Approximate values from a learned model for real and hypothetical materials (not calculations).

[ML-r²SCAN with HSE06's shift] amorphous magnesium-antimony-selenium (50 at.% Mg, 18 at.% Sb and 32 at.% Se) (remark: a learned potential made the glass; this method failed a lab check): predicted Tauc gap = 1.77 eV